{"formula": "Rb8Fr16Sb6Te3", "sg": "R-3", "xc": "ML-r2SCAN+rVV10 shifted to the HSE06 gap", "refractive index along the c axis at 589 nm": 2.88}
{"formula": "Ca2MgO6H6", "sg": "P-3", "xc": "ML-r2SCAN+rVV10 shifted to the HSE06 gap", "refractive index along the c axis at 589 nm": 1.64}
{"formula": "Sr7YC4S8O8", "sg": "P-1", "xc": "ML-r2SCAN shifted to the HSE06 gap", "refractive index along the c axis at 589 nm": 2.00}
{"formula": "ZrIn3Rb3Se8", "sg": "R-3m", "xc": "ML-r2SCAN+rVV10 shifted to the HSE06 gap", "refractive index along the c axis at 589 nm": 2.56}
{"formula": "Rb8As4S3O9F4", "sg": "P-1", "xc": "ML-r2SCAN shifted to the HSE06 gap", "refractive index along the c axis at 589 nm": 1.68}
{"formula": "Sr2Cs4AsF11", "sg": "P-3", "xc": "ML-r2SCAN shifted to the HSE06 gap with spin–orbit coupling", "refractive index along the c axis at 589 nm": 1.57}
{"formula": "V2BiScO8", "sg": "I-4m2", "xc": "ML-r2SCAN shifted to the HSE06 gap with spin–orbit coupling", "refractive index along the c axis at 589 nm": 2.52}
{"formula": "Zn2Gd2BaRb2O7", "sg": "C2/c", "xc": "ML-r2SCAN shifted to the HSE06 gap", "refractive index along the c axis at 589 nm": 1.91}
{"formula": "Al2Zn3Te6", "sg": "C2", "xc": "ML-r2SCAN shifted to the HSE06 gap", "refractive index along the c axis at 589 nm": 3.00}
{"formula": "Pa4Sr4BaTeO18", "sg": "P1", "xc": "ML-r2SCAN shifted to the HSE06 gap", "refractive index along the c axis at 589 nm": 2.01}
{"formula": "Mn2Sr2O2TeS", "sg": "P3m1", "xc": "ML-r2SCAN shifted to the HSE06 gap", "refractive index along the c axis at 589 nm": 2.19}
{"formula": "CdSe (cadmium(II) selenide)", "sg": "Pmmn", "xc": "ML-r2SCAN+rVV10 shifted to the HSE06 gap", "refractive index along the c axis at 589 nm": 2.70}
{"formula": "Hf3In2SF12", "sg": "R-3m", "xc": "ML-r2SCAN shifted to the HSE06 gap", "refractive index along the c axis at 589 nm": 1.82}
{"formula": "CdTiWP3O12", "sg": "R3c", "xc": "ML-r2SCAN+U shifted to the HSE06 gap", "refractive index along the c axis at 589 nm": 1.69}
{"formula": "MnAl2F5", "sg": "Pmn21", "xc": "ML-r2SCAN shifted to the HSE06 gap", "refractive index along the c axis at 589 nm": 1.63}
{"formula": "CrAlO3", "sg": "C2/m", "xc": "ML-r2SCAN shifted to the HSE06 gap", "refractive index along the c axis at 589 nm": 1.93}
{"formula": "Ca6N3Br2F", "sg": "P-3m1", "xc": "ML-r2SCAN shifted to the HSE06 gap", "refractive index along the c axis at 589 nm": 2.16}
{"formula": "GaNbY2O7", "sg": "P2/c", "xc": "ML-r2SCAN shifted to the HSE06 gap", "refractive index along the c axis at 589 nm": 2.09}
{"formula": "Cr3Na3SiS8", "sg": "R-3m", "xc": "ML-r2SCAN shifted to the HSE06 gap", "refractive index along the c axis at 589 nm": 2.42}
{"formula": "Ti2PS10", "sg": "P21212", "xc": "ML-r2SCAN+rVV10 shifted to the HSE06 gap", "refractive index along the c axis at 589 nm": 2.66}
{"formula": "Cd2LaFrCl8", "sg": "R-3", "xc": "ML-r2SCAN+rVV10 shifted to the HSE06 gap", "refractive index along the c axis at 589 nm": 1.75}
{"formula": "BeMgSe2", "sg": "I-42d", "xc": "ML-r2SCAN shifted to the HSE06 gap", "refractive index along the c axis at 589 nm": 2.31}
{"formula": "C8H9CuF8N4Au", "sg": "P4/nmm", "xc": "ML-r2SCAN+rVV10 shifted to the HSE06 gap", "refractive index along the c axis at 589 nm": 1.62}
{"formula": "Li3LuAt6", "sg": "P312", "xc": "ML-r2SCAN shifted to the HSE06 gap with spin–orbit coupling", "refractive index along the c axis at 589 nm": 2.35}